Surrogate-model predictions for known or invented materials:

orthorhombic magnesium germanium nitride in #33 by ML-DFT (r2SCAN) -> mean linear thermal expansion at 300 K 4.2 ppm/K
CsGa4 in Immm by ML-r2SCAN+rVV10, quasi-harmonic to first order -> mean linear thermal expansion at 300 K by r2SCAN 21.1 10⁻⁶/K
SrAc2O4 in Fd-3m by ML-r2SCAN, quasi-harmonic to first order -> mean linear thermal expansion at 300 K by r2SCAN 6.4 10⁻⁶/K
Ba2Gd(CO3)2F3 in Pbcn by ML-r2SCAN, quasi-harmonic to first order -> mean linear thermal expansion at 300 K by r2SCAN 14.2 10⁻⁶/K